Estimated by a model fitted to DFT

Within ML-estimated HSE06, Ca replacing a C atom next to a Na_i interstitial in zinc-blende SiC (remark: shallow levels aren't counted) is found to have a thermodynamic 0/-1 level above the valence band of 1.35 eV. Within ML-HSE06, the B_Hf-Mo_Hf complex in monoclinic HfO2 (remark: shallow levels aren't counted) is found to have a +1/0 thermodynamic level (from VBM) of 3 eV. Substitutional Mg on the Al site and a single Ta atom replacing Al on neighbouring sites in α-Al2O3 was studied in ML-HSE06 (remark: shallow levels aren't counted), where its ε(-1/-2) referenced to the valence band edge equals 7.72 eV. Within ML-predicted HSE06, Na substituting for Ga next to a Fe interstitial in wurtzite GaN (remark: shallow levels aren't counted) is found to have a +2/+1 charge-state transition energy above the VBM of 0.2 eV.